Surrogate-model predictions for known or invented materials (not simulated directly):

ML-r2SCAN+rVV10 run on rhombohedral Cl6 Pb2 Sr1 [R3̄m] finished: hole mass = 2.3 m_e
ML-r2SCAN+U run on tetragonal Ag3 F7 Sn2 [I4/mmm] finished: hole mass = 1.7 m_e
ML-r2SCAN meta-GGA run on trigonal Ba2 Cu1 H6 Rh1 [P3̄m1] finished: hole mass = 1.3 m_e
ML-r2SCAN meta-GGA run on monoclinic Mn1 N27 Sc18 Y8 [C2/m] finished: hole mass = 2.9 m_e